| compound | space group | case | theory | remark | result |
|---|---|---|---|---|---|
| WV$_{3}$EuF$_{18}$ | P$\bar{4}$3m, #215 | - | ML-r²SCAN+U | - | estimated band gap 0.00 eV |
| MgP$_{2}$ | P4$_{3}$2$_{1}$2, #96 | phosphorus-site sulfur | ML-r²SCAN with HSE06 band edges | further charges may be stable | transition level above valence band (0/-1) 1.58 eV |
| AuTl$_{7}$Pu$_{7}$Br$_{28}$Cl$_{2}$ | P1, #1 | - | ML-r²SCAN+rVV10 | - | shear modulus 6.8 GPa |
| gallium oxychloride (GaOCl) | Pca2$_{1}$, #29 | - | ML-HSE06+D3 | - | energy of formation -1.65 eV per atom |
| ZnAuNi$_{6}$N$_{2}$ | Fm$\bar{3}$m, #225 | - | ML-r2SCAN | - | bulk modulus 221 GPa |
| Ge$_{2}$Sn$_{2}$SbP$_{3}$ | C2, #5 | - | ML-r²SCAN and r²SCAN+rVV10 | - | static permittivity 15.9 |
| NbCr$_{2}$ deposited on AlN (000$\bar{1}$) | - | - | ML-r²SCAN with HSE06 band edges | this method failed a lab check | electron barrier 1.94 eV |
| GaSb$_{0.75}$As$_{0.25}$/In$_{0.625}$Al$_{0.125}$Ga$_{0.25}$As$_{0.6875}$Sb$_{0.3125}$ heterojunction, coherently strained to (110)-oriented InP | - | - | ML-HSE06 + SOC | this method failed a lab check | hole barrier from the first layer into the second 0.24 eV |
| VZrPbLiO$_{6}$ | R3, #146 | - | ML-r2SCAN | - | mean electron mass 3.3 electron masses |
| crystalline NbTa/a-ZrO$_{2}$ interface, interfacial oxygen 4.5 nm⁻² | - | - | ML-r2SCAN | a learned potential made the glass | unrelaxed work of separation 3.29 J/m² |
| film of RuAl$_{2}$ (111) [Fddd] on RbO (011) [Immm] | - | - | ML-r²SCAN+rVV10 | this method failed a lab check | work of separation 0.51 J/m² |
| ordered SnSe$_{0.5}$S$_{1.5}$ | P$\bar{1}$, #2 | sulfur-site fluorine | ML-DD-RSH-CAM | further charges may be stable | transition level above valence band (+1/0) 1.93 eV |